These calculated values have been blurred a little, so none is exact

{"formula": "wurtzite GaN", "sg": "P63mc", "case": "Mn on Ga's site next to O on N's site", "xc": "approximate DFT-HSE06", "binding energy (positive if they attract) (Mn_Ga(+1) + O_N(+1) → Mn_Ga–O_N(+2)) [eV]": -0.3}
{"formula": "monoclinic ZrO2", "case": "(N_O–N_O) defect complex", "xc": "approximate DFT-HSE06", "binding energy (positive if they attract) (N_O(-1) + N_O(+2) → N_O–N_O(+1)) [eV]": 2.14}
{"formula": "monoclinic HfO2", "case": "(Ba_Hf–Zr_Hf) defect complex", "xc": "approximate DFT-HSE06", "remark": "the host may rearrange around Ba_Hf–Zr_Hf(+1); a lower state of Ba_Hf–Zr_Hf(+1) may be missing; the host may rearrange around Ba_Hf(+1); a lower state of Ba_Hf(+1) may be missing", "binding energy (positive if they attract) (Ba_Hf(+1) + Zr_Hf(0) → Ba_Hf–Zr_Hf(+1)) [eV]": -0.18}
{"formula": "cubic diamond (C)", "case": "(As_C–S_C) defect complex", "xc": "approximate DFT-HSE06", "remark": "As_C–S_C(0) has rearranged away from the named sites; the host may rearrange around As_C–S_C(0)", "binding energy (positive if they attract) (between neutral defects) [eV]": 2.97}
{"formula": "α-quartz SiO2", "sg": "P3_221, No. 154", "case": "(S_O–H_i) defect complex", "xc": "approximate DFT-HSE06", "binding energy (positive if they attract) (Fermi level at mid-gap) [eV]": 0.2}
{"formula": "4H-SiC", "case": "(P_C–Sc_Si) defect complex", "xc": "approximate DFT-HSE06", "binding energy (positive if they attract) (P_C(+1) + Sc_Si(-1) → P_C–Sc_Si(0)) [eV]": 0.9}
{"formula": "α-Al2O3", "sg": "R-3c, No. 167", "case": "(Mg_Al–V_Al) defect complex", "xc": "approximate DFT-HSE06", "remark": "Mg_Al–v_Al(-4) may not be converged; Mg_Al–v_Al can rearrange into a lower defect; v_Al can rearrange into a lower defect", "binding energy (positive if they attract) (Mg_Al(-1) + v_Al(-3) → Mg_Al–v_Al(-4)) [eV]": -1.13}
{"formula": "β-Ga2O3", "case": "(Mg_Ga–Si_Ga) defect complex", "xc": "approximate DFT-HSE06", "binding energy (positive if they attract) (Mg_Ga(-1) + Si_Ga(+1) → Mg_Ga–Si_Ga(0)) [eV]": 0.23}
{"formula": "w-AlN", "case": "(Mg_Al–Zn_Al) defect complex", "xc": "approximate DFT-HSE06", "binding energy (positive if they attract) (between neutral defects) [eV]": 0.31}
{"formula": "HfZrO4", "sg": "Pc", "case": "Sc on Hf's site next to a vacancy of O, an ordered alloy", "xc": "approximate DFT-HSE06", "binding energy (positive if they attract) (Sc_Hf(-1) + v_O(0) → Sc_Hf–v_O(-1)) [eV]": -0.22}
{"formula": "argutite (GeO2)", "case": "(Al_Ge–Si_Ge) defect complex", "xc": "approximate DFT-HSE06", "binding energy (positive if they attract) (Fermi level at the valence band's top) [eV]": 0.13}
{"formula": "molybdenite (MoS2)", "sg": "P6_3/mmc, No. 194", "case": "(C_S–W_Mo) defect complex", "xc": "approximate DFT-HSE06", "binding energy (positive if they attract) (C_S(-1) + W_Mo(0) → C_S–W_Mo(-1)) [eV]": -0.03}
{"formula": "diamond cubic Si", "sg": "Fd-3m, No. 227", "case": "(Se_Si–Se_Si) defect complex", "xc": "approximate DFT-HSE06", "binding energy (positive if they attract) (Se_Si(0) + Se_Si(+1) → Se_Si–Se_Si(+1)) [eV]": 2.02}
{"formula": "hexagonal BN", "case": "(O_N–V_B) defect complex", "xc": "approximate DFT-HSE06", "remark": "v_B can rearrange into a lower defect", "binding energy (positive if they attract) (between neutral defects) [eV]": 6.39}